These calculated values have been blurred a little, so none is exact

- HfO2 (Pca21), Ti_Hf substitution beside fluorine on the oxygen site: approximate HSE06 neutral complex dissociation energy 2.5 eV